Surrogate-model predictions

At the ML-predicted r²SCAN+rVV10 level, 6H SiC(0001)B on R-3m B6As(01-12) shows an ideal work of separation (W_sep) of 4.2 J/m².

At the ML-predicted r²SCAN+rVV10 level, the Au (111)/YVO4 (110) (zircon structure) interface (remark: this method failed a lab check: a work of adhesion's change between two substrates) shows a separation work of 0.5 J/m².

At the ML-predicted r²SCAN+rVV10 level, a rutile-type RuO2 (110)/orthorhombic inverse perovskite Sr3SiO (010) stack (remark: this method failed a lab check: work of separation) shows an ideal work of separation (W_sep) of 2.67 J/m².

At the ML-predicted r²SCAN+rVV10 level, a bct In (001)/tetragonal Sn (110) stack shows an ideal work of separation (W_sep) of 1.01 J/m².